Task: estimate the ML-r²SCAN result for the (0 0 1) facet of monoclinic Y₂Si₄PdPt₃ in P2/m.
Answer: ΔE_HCOO* (r2SCAN) -3.06 eV

Task: estimate the ML-BEEF-vdW, on RPBE's structures result for the (1 0 0) facet of monoclinic Os₂OBr₈ in C2/m.
Answer: O adsorption energy (BEEF-vdW) 2.68 eV